Properties predicted by machine learning for known or invented materials (not first-principles results).

With ML-HSE06, we obtain for CuTaWO7 (Cc) (remark: without LO-TO splitting) a maximum zone-center phonon frequency (no LO-TO splitting) of 1021 cm-1.
With ML-r2SCAN+U+rVV10, we obtain for cesium tetrabromocuprate (P4/mmm) a heat of formation of -1.35 eV atom⁻¹.
With ML-r2SCAN+rVV10, we obtain for Ir(111) on Ti-ended Ti3SiC2(0001) (312 MAX structure) (remark: this method failed a lab check) an interface separation energy of 6.27 J m⁻².
Calculations on a tetragonal InBi (001) contact on rhombohedral Al2O3 (01-12) with ML-r2SCAN+rVV10 with HSE06 band edges (remark: this method failed a lab check) yield a Schottky barrier Φ_n of 4.52 eV.